{"compound": "FeOsIrGe", "space_group": "F-43m", "method": "ML-r2SCAN meta-GGA", "transverse elastic wave velocity v_t [km s⁻¹]": 2.2}
{"compound": "Y2RhIrSi2", "space_group": "P-4m2, No. 115", "method": "ML-r2SCAN+rVV10", "transverse elastic wave velocity v_t [km s⁻¹]": 3.1}
{"compound": "Te2RhSb", "space_group": "Imm2", "method": "ML-r2SCAN meta-GGA", "transverse elastic wave velocity v_t [km s⁻¹]": 2.2}
{"compound": "LuNbO4", "space_group": "C2/c, No. 15", "method": "ML-r2SCAN meta-GGA", "transverse elastic wave velocity v_t [km s⁻¹]": 3.0}
{"compound": "La2Ni3CuZn4", "space_group": "C2/c", "method": "ML-r2SCAN meta-GGA", "transverse elastic wave velocity v_t [km s⁻¹]": 1.8}
{"compound": "LaMg9Ag3", "space_group": "C2/m", "method": "ML-r2SCAN meta-GGA", "transverse elastic wave velocity v_t [km s⁻¹]": 2.5}
{"compound": "V5Ru6Mn", "space_group": "P2/m, No. 10", "method": "ML-r2SCAN meta-GGA", "transverse elastic wave velocity v_t [km s⁻¹]": 3.4}
{"compound": "Ca6CoRh", "space_group": "R-3", "method": "ML-r2SCAN meta-GGA", "transverse elastic wave velocity v_t [km s⁻¹]": 2.3}
{"compound": "Cu2TaNbGe2", "space_group": "P-4m2, No. 115", "method": "ML-r2SCAN meta-GGA", "transverse elastic wave velocity v_t [km s⁻¹]": 2.8}
{"compound": "Pt2AgAu", "space_group": "P4mm, No. 99", "method": "ML-r2SCAN meta-GGA", "transverse elastic wave velocity v_t [km s⁻¹]": 1.6}
{"compound": "Ga2ZnF6", "space_group": "P21/c, No. 14", "method": "ML-r2SCAN+U", "transverse elastic wave velocity v_t [km s⁻¹]": 2.0}
{"compound": "CsNa2Sb", "space_group": "Fm-3m, No. 225", "method": "ML-r2SCAN+rVV10", "transverse elastic wave velocity v_t [km s⁻¹]": 1.8}
{"compound": "PbMnF5", "space_group": "P21/m", "method": "ML-r2SCAN+U", "transverse elastic wave velocity v_t [km s⁻¹]": 1.9}
{"compound": "Ca2AsF7", "space_group": "P-1", "method": "ML-r2SCAN meta-GGA", "transverse elastic wave velocity v_t [km s⁻¹]": 2.6}
{"compound": "La4ZnSi3", "space_group": "Pmm2, No. 25", "method": "ML-r2SCAN meta-GGA", "transverse elastic wave velocity v_t [km s⁻¹]": 2.6}
{"compound": "Pd2F3", "space_group": "Imm2, No. 44", "method": "ML-r2SCAN meta-GGA", "transverse elastic wave velocity v_t [km s⁻¹]": 1.5}